Machine-learning estimates, not calculations

formula & method & remark & work of separation [J/m²] \\
\hline
hafnium nitride (100) on zinc silicon nitride (100) & ML-r2SCAN+rVV10 & this method failed a lab check: work of separation & 2.4 \\
iridium(001)/orthorhombic perovskite-type calcium stannate (001) & ML-r2SCAN+rVV10 & this method failed a lab check: a work of adhesion's change between two substrates & 2.2 \\
LiPd(10-10) on calcium zirconate (010) & ML-r2SCAN+rVV10 & this method failed a lab check: work of separation & 1.7 \\
tin telluride (111) on tungsten diselenide (0001) & ML-r2SCAN+rVV10 & - & 0.3 \\
AlInAs2(100) [zincblende (110)] on magnesium silicon nitride (010) & ML-r2SCAN+rVV10 & - & 1.2 \\
scandium antimonide (100) on triiron silicide (111) & ML-r2SCAN+rVV10 & - & 2 \\
BaNbO3(110) on scandium trialuminide (111) & ML-r2SCAN+rVV10 & - & 1.5 \\
tungsten monoboride (001) on Ga4GeO8(001) & ML-r2SCAN+rVV10 & this method failed a lab check: work of separation & 1.5 \\
actinium(100) on cadmium cyanamide (01-12) & ML-r2SCAN+rVV10 & this method failed a lab check: work of separation & 1.3 \\
P6/mmm ZrB2(0001) on P42/mnm IrO2(101) & ML-r2SCAN+rVV10 & - & 6.1 \\
vanadium aluminum carbide (10-10) on PtIn2(110) & ML-r2SCAN+rVV10 & - & 1.7 \\
YPt3(110) on Sc5Si3(10-10) & ML-r2SCAN+rVV10 & - & 5 \\
hafnium(10-11) on FeNi3(111) & ML-r2SCAN+rVV10 & - & 4.4 \\
trimolybdenum silicide (111) on niobium phosphide (101) & ML-r2SCAN+rVV10 & - & 4 \\
diiridium phosphide (110) on lead telluride (110) & ML-r2SCAN+rVV10 & this method failed a lab check: work of separation & 1.6 \\
chromium aluminum carbide (0001) on zinc(0001) & ML-r2SCAN+rVV10 & - & 3.5 \\
titanium nitride (100) on VTc(110) & ML-r2SCAN+rVV10 & - & 2.7 \\
scandium monosilicide (010) on gallium arsenide (110) & ML-r2SCAN+rVV10 & this method failed a lab check: work of separation & 1.5 \\
Fm-3m ThN(100) on Pm-3m TlBr(110) & ML-r2SCAN+rVV10 & this method failed a lab check: work of separation & 1 \\
neodymium hexaboride (111) on tantalum digermanide (0001) & ML-r2SCAN+rVV10 & - & 2.3 \\
VNi3(001) on ThCu2P2(0001) & ML-r2SCAN+rVV10 & this method failed a lab check: work of separation & 2.9 \\
F-43m GaN(110) on I-42d AgAlTe2(101) & ML-r2SCAN+rVV10 & - & 0.9 \\
P-421c Pd4Se(001) on I-43d Sc4C3(110) & ML-r2SCAN+rVV10 & this method failed a lab check: work of separation & 3.7 \\
ScNi2(110) on Ca3SnO(110) & ML-r2SCAN+rVV10 & this method failed a lab check: work of separation & 2.1 \\
CuZn(110)/rock salt-type sodium fluoride (110) & ML-r2SCAN+rVV10 & this method failed a lab check: a work of adhesion's change between two substrates & 0.6 \\
scandium(0001)/zircon-type yttrium orthovanadate (100) & ML-r2SCAN+rVV10 & this method failed a lab check: a work of adhesion's change between two substrates & 3 \\
zirconium diselenide (0001) on copper zinc germanium selenide (101) & ML-r2SCAN+rVV10 & - & 0.2 \\
iron rhodium (110) on MnGa(001) & ML-r2SCAN+rVV10 & - & 3.9 \\
PtSn2(110) on iridium oxide (110) & ML-r2SCAN+rVV10 & - & 1.9 \\
lead iodide (0001) on Ca4As2O(101) & ML-r2SCAN+rVV10 & - & 0.4 \\
potassium phosphide (0001) on MgPdF6(0001) & ML-r2SCAN+rVV10 & - & 2.4 \\
titanium nitride (001)/rutile-type iridium oxide (100) & ML-r2SCAN+rVV10 & this method has passed no lab check, and failed one on pairs that react & 2.8 \\